We used a machine-learned model to estimate what the named method would give for every value below; these are not calculations or measurements. Some random noise has been added.

For the pairing energy (positive means attraction) for neutral pair from neutral constituents for the sodium-indium pair (Na_{i}–In_{Cd}) in zinc-blende CdTe, the ML-estimated hybrid DFT (HSE06) value is 0.1 eV.
The ML-estimated hybrid DFT (HSE06) result for the neutral complex binding energy of a vacant S site and a single Co atom replacing Mo in adjacent positions in the MoS₂ monolayer lattice is about 3.06 eV.
Property: binding energy of the complex for neutral pair from neutral constituents (energy cost of separating the pair); system: a complex of an interstitial vanadium atom and vanadium incorporated on the cadmium sublattice in CdTe (cadmium(II) telluride); ML-estimated hybrid DFT (HSE06) value: 2.4 eV.
Method: ML-estimated hybrid DFT (HSE06); property: pairing energy (energy released on pairing) for neutral defects; structure: the Ni–Hf complex (Niᵢ–Hf_{Zn}) in zinc blende ZnS; value: about 1.5 eV.
